Machine-learning estimates, not calculations

Compound	Symmetry	System	Method	Remark	Result
monoclinic InGaZnO4 (IGZO)	P2/m	substitutional Ge on the In site neighboring substitutional Ta on the In site (GeIn–TaIn), chemically ordered alloy	ML-estimated HSE06	-	binding energy (positive if they attract) (Fermi level at mid-gap) -0.46 eV
wurtzite GaN	P63mc	Li on Ga's site next to interstitial Mn	ML-estimated HSE06	shallow levels aren't counted	transition level below conduction band (+2/+1) 2.81 eV
zinc-blende SiGe	F-43m	Cu on Si's site next to P on Si's site, an ordered alloy	ML-estimated HSE06	-	binding energy (positive if they attract) (Fermi level at the valence band's top) 0.2 eV
monoclinic gallium oxide	-	substitutional Cd on the Ga site neighboring substitutional Sc on the Ga site (CdGa–ScGa)	surrogate HSE06	-	binding energy (positive if they attract) (Fermi level at the conduction band's bottom) 0.06 eV
Ge (germanium)	-	Ga on a lattice site neighboring an interstitial N atom (Ga_Ge–N_i)	surrogate HSE06	shallow levels aren't counted	transition level below conduction band (0/-1) 0.05 eV
baddeleyite-type hafnium oxide	-	substitutional La on the Hf site neighboring substitutional Si on the O site (LaHf–SiO)	ML-estimated HSE06	-	binding energy (positive if they attract) (La_Hf(-1) + Si_O(+1) → La_Hf–Si_O(0)) 1.06 eV
monoclinic HfZrO4 (HZO)	Pc	substitutional Sr on the Hf site neighboring substitutional Zn on the Hf site (SrHf–ZnHf), chemically ordered alloy	ML-predicted HSE06	-	binding energy (positive if they attract) (Sr_Hf(-2) + Zn_Hf(-2) → Sr_Hf–Zn_Hf(-4)) -0.34 eV
AlN (aluminum nitride)	-	substitutional Be on the Al site neighboring substitutional Se on the N site (BeAl–SeN)	estimated HSE06	-	binding energy (positive if they attract) (Be_Al(0) + Se_N(+3) → Be_Al–Se_N(+3)) 2.26 eV
cuprite (cuprous oxide)	-	substitutional Cl on the O site neighboring substitutional Mn on the Cu site (ClO–MnCu)	ML-estimated HSE06	-	binding energy (positive if they attract) (between neutral defects) 1.28 eV
rutile germanium dioxide	P42/mnm	O-vacancy-assisted migration of O-site C, neutral	ML-predicted r2SCAN	-	migration barrier 2.87 eV
3C-silicon carbide	F-43m	Si monovacancy neighboring an interstitial F atom (V_Si–F_i)	ML-HSE06	shallow levels aren't counted	transition level above valence band (+1/0) 0.5 eV
m-zirconia	-	substitutional C on the Zr site neighboring substitutional Ta on the Zr site (CZr–TaZr)	surrogate HSE06	-	binding energy (positive if they attract) (C_Zr(-3) + Ta_Zr(0) → C_Zr–Ta_Zr(-3)) 1.05 eV
cubic indium oxide	-	substitutional Sr on the In site neighboring a native O interstitial (Sr_In–O_i)	surrogate HSE06	shallow levels aren't counted	transition level below conduction band (0/-1) 1 eV
CdTe (cadmium telluride)	-	interstitial Pt (Pt_i) diffusion, neutral	estimated HSE06	-	migration barrier 0.63 eV
Si (silicon)	-	Ca on a lattice site neighboring Ge on a lattice site (CaSi–GeSi)	estimated HSE06	-	binding energy (positive if they attract) (Fermi level at mid-gap) 0.28 eV
sapphire (alumina)	-	substitutional Ga on the Al site neighboring substitutional Sn on the Al site (GaAl–SnAl)	ML-HSE06	shallow levels aren't counted	transition level above valence band (-1/-3) 7.68 eV
GaAs (gallium arsenide)	-	substitutional C on the As site neighboring substitutional Mg on the Ga site (CAs–MgGa)	ML-HSE06	-	binding energy (positive if they attract) (Fermi level at the valence band's top) -0.15 eV
ceria (CeO2)	-	substitutional Re on the Ce site neighboring substitutional Sn on the Ce site (ReCe–SnCe)	estimated HSE06	shallow levels aren't counted	transition level above valence band (+2/+1) 2.73 eV
rutile SnO2	P42/mnm	vacancy of Sn next to interstitial C	ML-HSE06	-	binding energy (positive if they attract) (Fermi level at mid-gap) 5.08 eV
bulk 2H-tungsten diselenide	P63/mmc	interstitial Fe (Fe_i) diffusion, +2 charge state	ML-HSE06	-	migration barrier 1.07 eV
InP (indium phosphide)	-	substitutional As on the In site neighboring an interstitial Co atom (As_In–Co_i)	surrogate HSE06	shallow levels aren't counted	transition level above valence band (+3/+2) 0.02 eV
cubic boron arsenide	F-43m	substitutional N on the As site neighboring an interstitial Be atom (N_As–Be_i)	ML-HSE06	shallow levels aren't counted	transition level above valence band (0/-1) 1.61 eV
MgO	Fm-3m	Mn migration by the interstitial mechanism, rock-salt, charge +1	ML-r2SCAN	-	migration barrier 0.66 eV
cubic C (carbon)	Fd-3m	As on a lattice site neighboring an interstitial Ni atom (As_C–Ni_i)	ML-HSE06	-	binding energy (positive if they attract) (As_C(0) + Ni_i(-1) → As_C–Ni_i(-1)) 2.64 eV